| formula | space group | system | theory | tunnelling percent of conductivity |
|---|---|---|---|---|
| TmTaO₄ | C2/c | at a temperature of 300 K | ML-r2SCAN | 6.7 |